A fitted model's guesses for real and hypothetical materials (not calculations):

Pt2InSbSe2 (P21), (001) surface / ML-r²SCAN / VBM depth below vacuum 5.34 eV
melt-quenched amorphous B2O3-SiO2-P2O5 (molar ratio 50:38.7:11.3) / ML-r2SCAN+rVV10 (remark: a learned potential made the glass) / Young's modulus E 37.5 GPa
TaSe3 (2L) / ML-r2SCAN+rVV10 (remark: this method failed a lab check) / work of adhesion 0.381 J/m^2
Bi3 Cl1 O4 (#15) / ML-r²SCAN / effective hole mass 3.5 mₑ